## amorphous Zr0.75Na0.25O0.65N0.65
ML-r2SCAN+rVV10 results
remark: a learned potential made the glass
Young's modulus: 114 GPa

## amorphous TeO2-Sc2O3-SiO2 (molar ratio 68.2:17.6:14.1)
ML-r2SCAN+rVV10 results
remark: a learned potential made the glass
Young's modulus: 57 GPa

## amorphous In56Ti44 oxide
ML-r2SCAN+rVV10 results
remark: a learned potential made the glass
Young's modulus: 113 GPa

## amorphous GeO2/ZrO2-doped SnO2 (12 mol% GeO2 and 4 mol% ZrO2)
ML-r2SCAN+rVV10 results
remark: a learned potential made the glass
Young's modulus: 121 GPa

## amorphous SrO-SiO2 (molar ratio 62:38)
ML-r2SCAN+rVV10 results
remark: a learned potential made the glass
Young's modulus: 62 GPa

## amorphous Al2O3-SrO-MgO-La2O3 (molar ratio 30.3:35.2:23.9:10.6)
ML-r2SCAN+rVV10 results
remark: a learned potential made the glass
Young's modulus: 88 GPa

## amorphous SiO2-ZrO2-B2O3 (molar ratio 90.3:7.2:2.6)
ML-r2SCAN+rVV10 results
remark: a learned potential made the glass
Young's modulus: 63 GPa

## amorphous Ga8Se44Te48
ML-r2SCAN+rVV10 results
remark: a learned potential made the glass
Young's modulus: 18.7 GPa

## amorphous Se73Ge21Sn6
ML-r2SCAN+rVV10 results
remark: a learned potential made the glass
Young's modulus: 14.4 GPa

## amorphous Zr69Si20Zn11
ML-r²SCAN results
remark: a learned potential made the glass; the modulus is about 15% above a fully relaxed glass's
Young's modulus: 103 GPa

## amorphous ZnO-In2O3-Ga2O3 (15.7 mol% In2O3 and 15 mol% Ga2O3, balance ZnO)
ML-r2SCAN+rVV10 results
remark: a learned potential made the glass
Young's modulus: 98 GPa

## amorphous C82H18 at 2.819 g/cm³
ML-r2SCAN+rVV10 results
remark: a learned potential made the glass
Young's modulus: 572 GPa

## amorphous ZnO-La2O3 (molar ratio 86.4:13.6)
ML-r2SCAN+rVV10 results
remark: a learned potential made the glass
Young's modulus: 81 GPa

## amorphous Si78Zr18Hf4 oxide
ML-r2SCAN+rVV10 results
remark: a learned potential made the glass
Young's modulus: 68 GPa

## amorphous Se41Te35Sb24
ML-r2SCAN+rVV10 results
remark: a learned potential made the glass
Young's modulus: 19.7 GPa

## amorphous Se46Ge43Te11
ML-r2SCAN+rVV10 results
remark: a learned potential made the glass
Young's modulus: 24.4 GPa